compound & space group & method & energy separation between the two lowest conduction bands [eV] \\
\hline
AlAgTeS & No. 9 & ML-r2SCAN meta-GGA & 0.76 \\
Ba7Al2Tl2MoSe13 & P312 & ML-r2SCAN meta-GGA & 0.46 \\
Be$_3$Ti$_2$ZrMg$_3$N$_8$ & No. 12 & ML-r2SCAN meta-GGA & 0.64 \\
ordered K$_{0.5}$Rb$_{0.5}$NpO$_3$ & No. 35 & ML-r2SCAN meta-GGA & 0.07 \\
AlSr$_3$Na$_3$As$_4$ & No. 186 & ML-r²SCAN+rVV10 & 0.47 \\
C$_{16}$H$_{13}$BrFN$_3$O$_2$Cr & No. 2 & ML-r²SCAN+rVV10 & 0.03 \\
Ge$_{10}$H$_6$Cl$_4$GaPSe$_2$ & No. 2 & ML-r²SCAN+rVV10 & 0.17 \\
PdKCsF$_6$ & No. 156 & ML-r2SCAN meta-GGA & 0.02 \\
Co$_4$BaO$_7$ & No. 62 & ML-r2SCAN meta-GGA & 0.00 \\
PbNa$_3$K$_3$Cl$_8$ & No. 166 & ML-r²SCAN+rVV10 & 0.52 \\
InLaSrS$_4$ & No. 62 & ML-r2SCAN meta-GGA & 0.13 \\
Ag$_5$RbTe$_3$ & No. 136 & ML-r²SCAN+rVV10 & 0.55 \\
CaBa$_2$O$_3$ & No. 70 & ML-r2SCAN meta-GGA & 0.18 \\
SrPSi & No. 2 & ML-r2SCAN meta-GGA & 0.45 \\
TlKGeSe2S & C2/m & ML-r²SCAN+rVV10 & 0.59 \\
LaSrLiTeO$_6$ & No. 216 & ML-r2SCAN meta-GGA & 0.87 \\